Within ML-r2SCAN+rVV10, HfC(100) on SnSe(100) [Pnma], fit 2 (remark: this method failed a lab check) is found to have a work of separation of 0.8 J/m².